Estimates, from a fitted model

Columns: ML-estimated atomic volume [Å³ per atom]; ML-estimated formation energy [eV per atom]; ML-estimated bulk modulus [GPa]; ML-estimated thermal conductivity κ [W m⁻¹ K⁻¹]; ML-estimated highest phonon frequency [cm⁻¹]
CdAg4Si2Se7 is 24.3, -0.40, 48, 0.273, 450
GeCuN2 is 11.16, 0.08, 170, 22.6, 765
NiAgSn is 16.58, -0.13, 110, 44.0, 216
Cs₂Cu₂Bi₂Se₅ is 29.6, -0.64, 26, 0.419, 207
KH6C3BiO7 (P212121) is 11.60, -1.01, 20, 1.39, 2786
KCa₇Si₃O₁₂H₃ is 13.13, -2.87, 74, 2.36, 1745
NaCrClO₃ is 16.94, -1.75, 25, 1.96, 912
Rb₂PbS₂Br₈ (#166) is 32.9, -0.93, 13, 0.359, 347
CuAl2P0.04As1.96H6O12 (Pbca) is 9.68, -1.71, 63, 3.25, 2673
Y₂GeGa₂O₈ is 12.19, -2.89, 160, 3.10, 817
K₂CaS₂O₈ is 14.26, -2.30, 40, 1.48, 1165
Cs2LiIrGe6N6 (Fm-3m) is 17.47, -0.30, 80, 2.73, 851
Ba₃LaTeS₇ is 28.3, -1.75, 40, 0.75, 396
Rb₁₄MgP₁₆ is 31.3, -0.55, 21, 0.82, 484
CoCrAs₂O₇ is 11.82, -1.65, 100, 3.86, 935
YCo4P12 is 14.06, -0.57, 150, 8.8, 484